Calculated results with some random noise added

{"compound": "HfO2", "space_group": "Pca21", "system": "tantalum replacing a hafnium atom", "method": "approximate HSE06", "E_C − ε(+1/0) [eV]": 1.45}
{"compound": "Al2O3", "space_group": "C2/m", "system": "Ni(i)^0, θ-phase", "method": "approximate r2SCAN", "migration barrier (along [0 1 0]) [eV]": 0.66}
{"compound": "HfZrO4", "space_group": "Pc", "system": "tungsten replacing a hafnium atom, an ordered alloy", "method": "approximate HSE06", "remark": "some electrons of W_Hf(-3) may be the host's own", "-1/-3 ionization level above the VBM [eV]": 5.49}
{"compound": "wurtzite AlN", "system": "Mg_Al-Sc_Al complex", "method": "approximate HSE06", "complex binding energy, Mg_Al(-1) + Sc_Al(0) → Mg_Al–Sc_Al(-1) [eV]": 0.06}
{"compound": "monoclinic Ga2O3", "system": "Hf on the Ga sublattice and the O vacancy side by side", "method": "approximate HSE06", "neutral binding energy [eV]": -0.49}
{"compound": "diamond cubic Si", "space_group": "Fd-3m", "system": "P on Si's site next to a vacancy of Si", "method": "approximate HSE06", "binding energy (positive if they attract) (Fermi level at the valence band's top) [eV]": 0.19}
{"compound": "monoclinic ZrO2", "system": "Cl on O's site next to interstitial O", "method": "approximate HSE06", "reaction energy gain for Cl_O(+1) + O_i(0) → Cl_O–O_i(+1) [eV]": -0.12}
{"compound": "4H-SiC", "system": "nearest-neighbor pair of a carbon atom at an interstitial site and a boron atom occupying a silicon site", "method": "approximate HSE06", "stabilization energy of the pair in B_Si(-1) + C_i(0) → B_Si–C_i(-1) [eV]": 2.22}
{"compound": "beta-Si3N4", "system": "single Hf atom replacing Si and the Si-on-N substitution on neighbouring sites", "method": "approximate HSE06", "remark": "Hf_Si–Si_N(+4) may not be converged", "energy released by the reaction Hf_Si(0) + Si_N(+2) + 2 h⁺ → Hf_Si–Si_N(+4) [eV]": 3.5}
{"compound": "diamond", "system": "N on C's site next to Sn on C's site", "method": "approximate HSE06", "binding energy (positive if they attract) (N_C(+1) + Sn_C(0) → N_C–Sn_C(+1)) [eV]": 1.67}
{"compound": "wurtzite GaN", "system": "phosphorus on the nitrogen site next to phosphorus at a nitrogen site", "method": "approximate HSE06", "complex binding energy with E_F at the valence band's top [eV]": 0.89}
{"compound": "wurtzite ZnO", "system": "Cu_Zn-Li_i pair", "method": "approximate HSE06", "+1/0 thermodynamic level (from VBM) [eV]": 1.61}
{"compound": "alpha-quartz GeO2", "system": "O monovacancy as a nearest neighbour of one F atom in place of a host O atom", "method": "approximate HSE06", "E_C − ε(+1/-1) [eV]": 1.01}
{"compound": "Ge", "system": "Sb on interstitial sites in the +1 charge state, diamond-cubic", "method": "approximate r2SCAN", "migration enthalpy (in all three dimensions) [eV]": 1.09}
{"compound": "bixbyite In2O3", "space_group": "Ia-3", "system": "Mo on the In site", "method": "approximate HSE06", "(+3/+2) level measured from the valence band maximum [eV]": 1.38}
{"compound": "zinc-blende SiGe", "system": "nearest-neighbour pair of Ga on the Si sublattice and Ga on the Si sublattice, an ordered alloy", "method": "approximate HSE06", "binding energy of the neutral pair [eV]": -0.02}
{"compound": "α-quartz SiO2", "space_group": "P3221", "system": "nearest-neighbour pair of P occupying one Si site and N on the O sublattice", "method": "approximate HSE06", "remark": "the host may rearrange around N_O–P_Si(-2)", "location of ε(0/-2) above the valence band edge [eV]": 7.39}
{"compound": "GaAs", "system": "interstitial Mn, q = +2, zinc-blende, unpaired electrons: 5", "method": "approximate HSE06", "energy barrier for diffusion (excluding formation) (in all three dimensions) [eV]": 0.68}
{"compound": "Cu2O", "space_group": "Pn-3m", "system": "nearest-neighbor pair of a hydrogen atom at an interstitial site and a vacant oxygen site", "method": "approximate HSE06", "remark": "the host may rearrange around H_i(-1)", "fixed-charge binding energy (q = -1) [eV]": 1.05}